Estimated by a model fitted to DFT

formula & functional & remark & work of separation [J/m2] \\
\hline
Mo(110) deposited on NiB(010) & ML-r²SCAN+rVV10 & - & 4.43 \\
Cu(100) deposited on CuCl(111)A & ML-r²SCAN+rVV10 & this method failed a lab check: work of separation & 0.57 \\